ML-DFT (r2SCAN) gives a GaLu electrode on a-Al2O3 (remark: a learned potential made the glass; this method failed a lab check) a Φ_m,eff of 3.45 eV.

ML-DFT (r2SCAN) predicts that amorphous Si–Ta–O–N (33.4 at.% Si, 1.8 at.% Ta, 51.8 at.% O and 13 at.% N) (remark: a learned potential made the glass) has a predicted E_g (with band tails) of 2.99 eV.